Estimated by a model fitted to DFT

1. film of TaC(100) on PtSb(10-11): estimated r²SCAN+rVV10 ideal work of separation 2.01 J/m2
2. film of Co₂B(101) on MoSi₂(001): estimated r²SCAN+rVV10 ideal work of separation 4.36 J/m2
3. film of CuAl(001) on BiOF(001): estimated r²SCAN+rVV10 (remark: this method failed a lab check: work of separation) ideal work of separation 1.5 J/m2
4. film of TbMg(111) on IrO₂(101): estimated r²SCAN+rVV10 ideal work of separation 5.27 J/m2
5. Pnma Ru2Si(001) on Fm-3m TiC(100): estimated r²SCAN+rVV10 ideal work of separation 3.02 J/m2
6. film of Os(10-10) on Ta(110): estimated r²SCAN+rVV10 ideal work of separation 6.6 J/m2
7. P-6m2 NbN(10-10) on Fm-3m Cu(110): estimated r²SCAN+rVV10 ideal work of separation 2.39 J/m2
8. Pm-3m SmRh(111) on Pm-3m RuAl(100): estimated r²SCAN+rVV10 ideal work of separation 4.52 J/m2
9. Fd-3m Bi2Ru2O7(100) on Fm-3m MgS(100): estimated r²SCAN+rVV10 (remark: this method failed a lab check: work of separation) ideal work of separation 1.01 J/m2
10. film of Zr₃AlN(010) on FeAl₆(001): estimated r²SCAN+rVV10 ideal work of separation 3.69 J/m2
11. film of Nb₅Te₄(110) on Ta₂N(10-10): estimated r²SCAN+rVV10 ideal work of separation 1.93 J/m2
12. I-42d CdGeAs2(110) on I4/mcm TlInTe2(110): estimated r²SCAN+rVV10 ideal work of separation 0.9 J/m2
13. film of CuAl(001) on Ni₂B(110): estimated r²SCAN+rVV10 ideal work of separation 4.15 J/m2
14. Pm-3m TmIn3(110) on P63/mmc AuSn(10-11): estimated r²SCAN+rVV10 ideal work of separation 2.07 J/m2
15. Cr(110)/LaOCl(001) interface: estimated r²SCAN+rVV10 (remark: this method failed a lab check: a work of adhesion's change between two substrates) ideal work of separation 0.74 J/m2
16. film of Nb₂B₃(010) on MgF₂(110): estimated r²SCAN+rVV10 (remark: this method failed a lab check: work of separation) ideal work of separation 0.87 J/m2
17. P63/mmc BaAgSb(0001) on Pbcm PbO(100): estimated r²SCAN+rVV10 ideal work of separation 0.36 J/m2
18. film of ScB₂(11-20) on Ti₅Se₄(110): estimated r²SCAN+rVV10 ideal work of separation 1.77 J/m2
19. Pd(111)/Sr-ended SrHfO₃(010) interface: estimated r²SCAN+rVV10 (remark: this method failed a lab check: a work of adhesion's change between two substrates) ideal work of separation 1.18 J/m2
20. Al₃Sc(111)/rutile-structured SiO₂(110) interface: estimated r²SCAN+rVV10 (remark: this method failed a lab check: a work of adhesion's change between two substrates) ideal work of separation 1.25 J/m2
21. film of Mo₂N(001) on LiPb(10-11): estimated r²SCAN+rVV10 ideal work of separation 1.98 J/m2
22. film of Hf₃Te₂(001) on Hf₂Ge(101): estimated r²SCAN+rVV10 ideal work of separation 0.99 J/m2
23. film of InSb(110) on KAuO₂(011): estimated r²SCAN+rVV10 ideal work of separation 0.56 J/m2
24. Pm-3m MgPd(111) on Pnnm PtGe2(010): estimated r²SCAN+rVV10 ideal work of separation 2.46 J/m2
25. film of YAg(100) on Cu₃Au(110): estimated r²SCAN+rVV10 ideal work of separation 3.64 J/m2
26. film of TiSi(110) on WO₃(001): estimated r²SCAN+rVV10 (remark: this method failed a lab check: work of separation) ideal work of separation 1.6 J/m2
27. film of LiGa(100) on Cs₂P₃(001): estimated r²SCAN+rVV10 (remark: this method failed a lab check: work of separation) ideal work of separation 0.28 J/m2
28. I41md NbP(001) on F-43m YNiBi(110): estimated r²SCAN+rVV10 (remark: this method failed a lab check: work of separation) ideal work of separation 2.85 J/m2
29. film of HfTe₅(010) on Bi₂O₃(010): estimated r²SCAN+rVV10 (remark: this method failed a lab check: work of separation) ideal work of separation 0.19 J/m2
30. film of hexagonal Co(10-11) on YPt₃(110): estimated r²SCAN+rVV10 ideal work of separation 3.86 J/m2
31. film of AlF₃(10-11) on MgO₂H₂(0001): estimated r²SCAN+rVV10 ideal work of separation 0.33 J/m2
32. film of NiMnSb(110) on Ge(111): estimated r²SCAN+rVV10 (remark: this method failed a lab check: work of separation) ideal work of separation 1.78 J/m2